The (10-14) surface plane of B3Hf3N (space group R-3m, #166) was studied in ML-RPBE, where its RPBE-calculated adsorption energy E_ads for CO equals -2.23 eV.
The (001) surface plane of CNb2Zr (space group Cmmm, #65) was studied in ML-DFT-r2SCAN, where its DFT-r2SCAN adsorption energy of atomic oxygen equals -3.27 eV.
The (111) surface plane of O12Pd23 (space group P-1, #2) was studied in ML-DFT-r2SCAN, where its DFT-r2SCAN NH3 adsorption energy equals -1.31 eV.
Within ML-RPBE, the (11-21) surface plane of MoNiOsPd (space group P-31m, #162) is found to have a ΔE_N (RPBE) of -0.89 eV.